Estimates, from a fitted model

For each compound: ML-estimated fundamental gap [electronvolts]; ML-estimated shear modulus G [GPa]
Li₁₂SbMo₃IrSe₁₉ | 1.3 12
In₂Mn₃O₆ | 2.5 51
Cr₂Zn₂Se₂O₃ | 1.5 47
Lu₀.₉₉Ce₀.₀₁PO₄ | 8.7 72
Ga₂FeS₃.₇₃Se₀.₂₇ | 1.8 25
Ge₀.₀₂Pb₀.₉₇Se₀.₉₈S₀.₀₃ | 0.24 26
SrIr3.5Pt0.5In2Ge4 | 0.27 64
Ga₁.₈Al₀.₂Se₂O₇ | 4.7 24
Bi₀.₈Y₁.₂Te₂S | 0.44 22
MnAs₂Se₄ | 1.1 14
BeZnSc₂O₅ | 5.1 78
Ti₂Ag₃K₃F₁₂ (Ia3̄d) | 3.2 15
TaAgS2O7 | 3.6 29
YGaSe3 | 2.0 22
CuPt₂S₃ | 0.8 37
Ba₂Y₀.₂La₀.₈NbO₆ | 4.0 50
Fe₂CdSe₃ | 1.0 17
Ni₀.₀₉Li₂.₉₁C | 1.5 26
K₂GeTe₃ (C2/c) | 1.2 7.0
N₀.₉₂C₀.₀₈H₄Cl | 6.9 10
CaNaH₃ | 4.7 27
K₂ZnGeTe₄ | 1.2 10
Al₀.₈Ga₀.₂SbO₄ (P4₂/mnm) | 4.4 130
Hg₃SbS₄I | 2.3 13
SnH₅CCl₂.₅₃Br₀.₄₇Ge₂ | 3.4 6.2
Cs₂Sn₃Bi₂S₁₀ | 1.8 15
W₀.₉₂P₀.₀₈Te₂ | 0.32 20
AuAl₂Mg₂O₆F₁₄ | 2.7 20
ZnCu₂Si₀.₈Ge₀.₂Te₄ | 1.2 24
CsEr₇S₁₁ | 2.1 31
TlSmTe₂S₆ | 1.6 16
PtCe₃Rb₁₁I₆Cl₁₈ | 2.6 6.9